Machine-learned estimates follow: all values approximate what the named method would give, and none is a calculation or measurement. Some random noise has been added.

With exchange and correlation described by ML-HSE06, the pair binding energy for an interstitial F atom adjacent to the Hf interstitial in SrTiO3 (I4/mcm) (remark: all defects neutral) is 3.6 eV.
For an interstitial S atom taken up by the Si monovacancy in α-quartz SiO2 (remark: all defects neutral), we find the ML-HSE06 defect-defect binding energy to be 8.1 eV.
Within ML-HSE06, the pair binding energy (neutral charge states, negative if unbound) for the Zn interstitial adjacent to Sb substituting for O in θ-Al2O3 comes to 2.7 eV.
Density functional theory with ML-HSE06 puts the neutral binding energy (referenced to the two isolated neutral defects, positive if pairing is favoured) for a pair of adjacent defects in monolayer MoSe2 comprising an empty Mo lattice site and one Bi atom in place of a host Mo atom at about 1.52 eV.
We consider Hf substituting for Ga in the first coordination shell of one O atom in place of a host As atom in GaAs (remark: all defects neutral), for which the ML-HSE06 defect-defect binding energy is about 1.2 eV.
Within the ML-HSE06 approximation, the association energy (energy released on pairing, with all species neutral) for La2O3 containing one Sb atom in place of a host O atom and H at an interstitial site as nearest neighbours takes the value 3.51 eV.
For a system consisting of the nearest-neighbour pair of the Na_Ga substitutional defect and a single F interstitial in GaP, the ML-HSE06 defect-pair binding energy (all species neutral, positive for attraction) is 1.47 eV.
The ML-HSE06 prediction for the defect-pair binding energy of the Hf interstitial as a nearest neighbour of Co at an interstitial site in CeO2 (remark: all defects neutral) is 0.7 eV.
